Q: What does ML-r2SCAN give for tetragonal Na4Mo5O17 (P42/nmc, No. 137)?
A: The effective mass of holes is 10.6 m₀.

Q: What does ML-r2SCAN give for monoclinic TiCu3SnO7 (C2, No. 5)?
A: The effective mass of holes is 5.1 m₀.

Task: estimate the ML-r2SCAN+rVV10 result for tetragonal Na4USe5 (I4/m, No. 87).
Answer: effective mass of holes 2.59 m₀

Task: estimate the ML-r2SCAN+rVV10 result for Cs6ZnAs2Se (R-3m).
Answer: effective mass of holes 2.59 m₀

Task: estimate the ML-r2SCAN+U result for monoclinic K2CeMnO4 (P2/m, No. 10).
Answer: effective mass of holes 5.2 m₀

Q: What does ML-r2SCAN give for orthorhombic LaBe3H9 (C2221, No. 20)?
A: The effective mass of holes is 1.23 m₀.

Q: What does ML-r2SCAN give for SrCaTi2O6 (R3)?
A: The effective mass of holes is 3.10 m₀.

Q: What does ML-r2SCAN+rVV10 give for triclinic Li2V2WO9 (P-1, No. 2)?
A: The effective mass of holes is 7.0 m₀.

Task: estimate the ML-r2SCAN result for hexagonal Li8SiO6 (P63cm, No. 185).
Answer: effective mass of holes 7.2 m₀

Task: estimate the ML-r2SCAN result for orthorhombic Sc2MoN4 (Imma, No. 74).
Answer: effective mass of holes 0.79 m₀

Q: What does ML-r2SCAN+rVV10 give for rhombohedral BiCl3 (R3m, No. 160)?
A: The effective mass of holes is 2.95 m₀.

Q: What does ML-r2SCAN+rVV10 give for Y5TlO8 (F-43m)?
A: The effective mass of holes is 2.33 m₀.

Q: What does ML-r2SCAN give for monoclinic Zr3MnO8 (Cm, No. 8)?
A: The effective mass of holes is 4.6 m₀.

Q: What does ML-r2SCAN+rVV10 give for monoclinic Na3CaScIn2As4 (Cc, No. 9)?
A: The effective mass of holes is 0.72 m₀.

Q: What does ML-r2SCAN+rVV10 give for tetragonal Na4GeSb2S (I-42m, No. 121)?
A: The effective mass of holes is 0.57 m₀.

Q: What does ML-r2SCAN+rVV10 give for cubic Fr2PuI6 (Fm-3m, No. 225)?
A: The effective mass of holes is 1.64 m₀.